Crystal & Symmetry & System & Method & Remark & Valence band maximum below the vacuum level [eV] \\
\hline
Bi3Mo2O9 & Pnma & (010) surface, from the bulk band edges & ML-hybrid DFT (HSE06) & - & 4.53 \\
ZrSnSiO$_{6}$(001) slab & Pmna & from the bulk band edges & ML-hybrid DFT (HSE06) & - & 8.64 \\
CsKCuAuF12 & R-3m & (10-10) surface, from the bulk band edges & ML-hybrid DFT (HSE06) & - & 10.37 \\
Sr$_{3}$Bi$_{2}$TeO$_{9}$(10$\bar{1}$0) slab & P$\bar{3}$c1 & from the bulk band edges & ML-DFT (r2SCAN) & - & 4.51 \\
Ba$_{2}$TiO$_{4}$·8H$_{2}$O(111) slab & P$\bar{1}$ & from the bulk band edges & ML-hybrid DFT (HSE06) & - & 6.75 \\
zircon-type YbVO$_{4}$(101) slab & - & from the bulk band edges & ML-hybrid DFT (HSE06) & - & 7.68 \\
NbO(PO4) & I-4m2 & (116) surface, from the bulk band edges & ML-DFT (r2SCAN) & - & 9.12 \\
manganese dysprosium selenide (MnDy$_{2}$Se$_{4}$) & Fd$\bar{3}$m & (111)-oriented surface, from the bulk band edges & ML-DFT (r2SCAN) & 4f levels left out & 5.06 \\